Estimated by a model fitted to DFT

At the ML-predicted DFT-HSE06 level, the complex formed by magnesium at the hafnium position and interstitial manganese in baddeleyite-type HfO2 shows a binding energy (positive if they attract) (Mg_Hf(-2) + Mn_i(0) → Mg_Hf–Mn_i(-2)) of 0.63 eV.
According to estimated DFT-HSE06, the complex formed by lithium at the aluminum position and nitrogen at the oxygen position in θ-Al2O3 has a binding energy (positive if they attract) (Fermi level at the valence band's top) of 4.11 eV.